Estimates, from a fitted model

ML-estimated Debye temperature [kelvins]:
Zr2Al0.51Sb0.49C: 472
Nb3S7: 288
Ge6Ru10C: 368
Sc0.7Ti0.3Mg2Ge2: 392
Cr0.9Mn0.1 [Im-3m]: 573
Hf4Rh2O [Fd-3m]: 180
LaAgNi4: 315
Ba0.5K0.5SbO3: 467
Al0.21Ga0.79SiPt: 275
Li3Si3Mn2: 512
Ba0.85As11.95Ir4P0.05: 306
Re7Mn3: 385
CeZnCuO: 290
BaSb2Ni2: 207
MnPt0.7Au0.3Si: 280
Mn2SiRh [I-4m2]: 405
YbAgPd4: 249
Li2Ga3Si [P4_332]: 358
Sm2Al3InCu7: 319
Sr2Mn2CuAs2S2: 255
Sc2Ir2O7: 448
YCl: 246
LaSi3: 405
YPCu: 401